crystal, symmetry, functional, ε_inf
trigonal KNiCoF6, #149, ML-r²SCAN+U and HSE06, 2.12